Estimates, from a fitted model

Columns: ML-estimated shear modulus [GPa]; ML-estimated formation enthalpy [eV/atom]
Sr0.3Ca0.7 = 7.5 -0.03
Mg2Ge0.316Si0.474Sn0.2Sb0.01 = 44 -0.29
LiNi2P = 58 -0.61
LaOCu4 = 41 -0.71
LiTmHg3 = 24 -0.44
Y2Zr2O7 (yttrium zirconate) (space group Fd-3m) = 90 -3.8
Rb4As4C3O16 = 16 -1.7
P2SO6 (space group C2/m) = 14 -1.9
MnAlIn2 = 35 -0.06
BaPbNi4 = 30 -0.18
SrLiF3 = 47 -3.8
BaDy2Al2S7 (space group I4/mmm) = 31 -2.0
Lu4Au2O9 = 70 -2.7
PO (phosphorus monoxide) (space group Fm-3m) = 13 -1.4
Ca3Eu3B5O15 = 54 -3.2
CrCoPt = 100 -0.14
Cr0.88V0.12O2 = 90 -2.2
Co1.2Cu1.8Si = 79 -0.22
Er5Si4Ru4 = 58 -0.8
Cu3B2Si3O12 = 64 -2.3
RhInO3 = 76 -1.4
Ba5Mg2Si4Ru2O19 = 42 -2.9
CePPt2 = 47 -1.2
YbGe2 (ytterbium digermanide) = 37 -0.61